At the ML-r2SCAN level, amorphous In38Sn38Mg15Ni9 oxide (remark: a learned potential made the glass) shows a static dielectric constant of 14.9. According to ML-HSE06, interstitial H in BaS3 (P-421m) (remark: further charges may be stable) has a transition level above valence band (+1/0) of 0.88 eV. According to ML-r2SCAN, TiRu₂Tc₂(101) (I4/mmm) has a work function of 4.25 eV. At the ML-r2SCAN level, the (001) surface of CaGe2S5 (Cmce) shows an ionization energy of 6.51 eV. According to ML-r2SCAN with HSE06 band edges, ScNi₅ on an AlN(0001̄) substrate (remark: this method failed a lab check) has an electron barrier of 1.97 eV. According to ML-r2SCAN, SrBeBiH (R-3m) has an electron effective mass of 0.48 electron masses. At the ML-r2SCAN+rVV10 with HSE06 band edges level, Si₃Ge(110) (P4̄m2) [diamond structure (100)] on top of AlF₃(101̄4) (R3̄c) shows a valence offset (film less substrate) of 7.02 eV. At the ML-HSE06 level, Fᵢ in indium trifluoride (InF₃) (R3̄c) (remark: further charges may be stable) shows a transition level above valence band (0/-1) of 2.39 eV. According to ML-BEEF-vdW, on RPBE's structures, Sc₃Al₃Sn₂P₅(101̄1) (P3m1) has an adsorption energy of O by BEEF-vdW of -1.30 eV. According to ML-r2SCAN, 66.7HfO₂·24BaO·7.1Ta₂O₅·2.2Ga₂O₃ glass (remark: a learned potential made the glass) has a static dielectric constant of 16.6. At the ML-r2SCAN level, a stack with a mixed oxide of europium (50%) and lutetium (50%) between amorphous SiO₂ and amorphous HfO₂ at a coverage of 10.9×10¹⁴ cations/cm² (remark: a learned potential made the glass; this method failed a lab check; the HfO2 is largely crystalline) shows a threshold shift of -0.353 V. At the ML-RPBE level, TbFr₃(221) (Pm3̄m) shows an adsorption energy of H by RPBE of -0.34 eV.